Neural-network predictions for possibly hypothetical materials

- Co₀.₈Ca₀.₁₄Ni₀.₀₆ amorphous alloy: ML-r²SCAN (remark: a learned potential made the glass) density 6.92 g/cm³
- a-Al₀.₃₅P₀.₃₄Hf₀.₃₁O₂: ML-r2SCAN+rVV10 (remark: a learned potential made the glass) density 4.68 g/cm³